Please note that all values here are machine-learned estimates of the indicated method's results, not actual calculations or measurements. Some random noise has been added.

For S substituting for Se as a nearest neighbour of the Li_i defect in zinc-blende ZnSe, the pairing energy (isolated neutral defects minus neutral pair, positive if bound) at the ML-predicted HSE06 level of theory is about 0.5 eV.
In the ML-predicted HSE06 description of the SnSb2V complex in Ge (Fd-3m), the total binding energy (energy released on assembling the neutral cluster from isolated neutral defects) is 3.42 eV.
The ML-predicted r2SCAN functional places the impurity-modified work of separation for In(101) in contact with β-gallia-type Al2O3(100) across an interface containing O at 6.9 atoms per nm² (remark: not checked against measurements) at 0.43 J/m².
Within ML-predicted r2SCAN, the dopant segregation energy for an extra Cr atom between lattice sites at the plane of contact between Au and Si(110) (remark: an idealized interface) comes to -1.1 eV.
The segregation energy (final minus initial energy as the dopant leaves the semiconductor interior for the best interface site) for an extra Ni atom between lattice sites at the interface of Ir2Si (Co2Si type) on Ge(111) (remark: an idealized interface), according to ML-predicted r2SCAN, is -1.6 eV.
Checked the ML-predicted r2SCAN solute segregation energy (energy with the dopant at its preferred interface site less that with it in the semiconductor) for substitutional Te on the Ge site where CuZn meets Ge(111) (remark: an idealized interface) and got -0.99 eV.
What does ML-predicted r2SCAN give for the solute segregation energy (energy with the dopant at its preferred interface site less that with it in the semiconductor) of a single P atom replacing Si at the buried interface of HfGe2 (C49)-covered Si(110) (remark: an idealized interface)? -1.2 eV.
Note on the nearest-neighbour pair of the N-on-O substitution and a vacancy left by a missing Y atom in bixbyite Y2O3: neutral-pair binding energy with ML-predicted HSE06 is 1.41 eV.
For one Ag atom in an interstitial position and one Pt atom in an interstitial position on neighbouring sites in α-quartz SiO2, we find the ML-predicted HSE06 pair binding energy (neutral charge states, negative if unbound) to be 1.8 eV.
[ML-predicted r2SCAN] The solute segregation energy (energy with the dopant at its preferred interface site less that with it in the semiconductor) for the Pd interstitial at an interface site in the amorphous HfO2/Si(001) stack (remark: an idealized interface; a learned potential made the glass) is -0.29 eV.
Result for Ti on the Ge sublattice adjacent to Hf at an interstitial site in germanium, ML-predicted HSE06 level, association energy (energy released on pairing, with all species neutral): 1.1 eV.
The ML-predicted HSE06 result for the defect-pair binding energy (all species neutral, positive for attraction) of the Ag-on-Si substitution in the first coordination shell of an interstitial Li atom in silicon is 1.4 eV.
Method: ML-predicted HSE06; property: binding energy (cost of moving the two defects far apart, all species neutral); structure: the Se-on-O substitution in the first coordination shell of the Si_Hf substitutional defect in polar orthorhombic HfO2; value: about 1.93 eV.
[ML-predicted HSE06] The pairing energy (isolated neutral defects minus neutral pair, positive if bound) for the N_Si substitutional defect paired with an interstitial B atom at nearest-neighbour distance in SiGe is 3.6 eV.
